Properties predicted by machine learning for materials that may not exist

With ML-r²SCAN+U, we obtain for Pu4TaNb3O16 in Cc an average electron effective mass of 11.1 m₀.
With ML-r²SCAN+U and HSE06, we obtain for KFeMo₂O₈ in C2/c an ε(0) of 8.8.
With ML-DFT-r2SCAN, we obtain for Rb₂CdO₂ in P1̄ an optical dielectric constant of 3.37.
Calculations on amorphous La76Ti24 oxide with ML-r²SCAN+rVV10 (remark: a learned potential made the glass) yield a modulus of elasticity of 85 GPa.
Calculations on Sr₂PGe in Amm2 with ML-DFT-r2SCAN yield a modulus of rigidity of 30.1 GPa.
Calculations on lead replacing bismuth (PbBi) in BiGaIr₂S₆ in P2₁/m (in the growth that favours it most) with ML-r²SCAN with HSE06 band edges (remark: further charges may be stable) yield a ΔH_f (E_F = E_VBM + E_g/2) of -0.06 eV.
With ML-r²SCAN with HSE06 band edges, we obtain for an iron-on-silicon antisite defect (FeSi) in LiFeSi₂O₆ in C2/c (remark: further charges may be stable) a (−1/0) level relative to the valence band maximum of 2.08 eV.
With ML-r²SCAN+rVV10, we obtain for InGaZnO₄(112̄0) covered by FeGa₃(001) (remark: this method failed a lab check) a W_sep of 1.77 J/m^2.